Task: estimate the ML-DFT (r2SCAN) result for Y4Pt3Sn [Pmm2].
Answer: plasma frequency 3.40 eV

Task: estimate the ML-DFT (r2SCAN) result for TaNbPt2 [Cmmm].
Answer: plasma frequency 6.43 eV

Q: What does ML-DFT (r2SCAN) give for Mg3Zr13CrIn [C2/m]?
A: The plasma frequency is 1.88 eV.

Q: What does ML-DFT (r2SCAN) give for Y4ZnCu10Pt [P21/m]?
A: The plasma frequency is 3.37 eV.

Task: estimate the ML-DFT (r2SCAN) result for Ga12Co6Ni10Ag3Rh3 [I4/mcm].
Answer: plasma frequency 3.03 eV

Task: estimate the ML-DFT (r2SCAN) result for Ba2ScTe2PdSe4 [R-3m].
Answer: plasma frequency 2.48 eV

Task: estimate the ML-DFT (r2SCAN) result for La3ZnSi3Pd5Au5 [R3m].
Answer: plasma frequency 3.77 eV

Q: What does ML-r²SCAN+rVV10, from the Fermi surface give for Ag6Sb3Se8S6 [P4mm]?
A: The average plasma frequency is 2.04 eV.

Q: What does ML-DFT (r2SCAN) give for Nb3HfP [Cmcm]?
A: The plasma frequency is 3.31 eV.

Q: What does ML-DFT (r2SCAN) give for Fe9Zn [Cmmm]?
A: The plasma frequency is 5.31 eV.

Q: What does ML-DFT (r2SCAN) give for Pd5Pt4Ge4 [I4/m]?
A: The plasma frequency is 3.90 eV.

Q: What does ML-DFT (r2SCAN) give for AlIrZn [Cmcm]?
A: The plasma frequency is 5.45 eV.

Q: What does ML-DFT (r2SCAN) give for Mg5Pd2 [P63/mmc]?
A: The plasma frequency is 5.20 eV.

Task: estimate the ML-DFT (r2SCAN) result for Lu3Zr2N2 [P-3m1].
Answer: plasma frequency 2.68 eV

Q: What does ML-DFT (r2SCAN) give for Rh2Zn4GeSi [P-6m2]?
A: The plasma frequency is 5.69 eV.

Task: estimate the ML-DFT (r2SCAN) result for SrCo2ScC [Cmcm].
Answer: plasma frequency 2.10 eV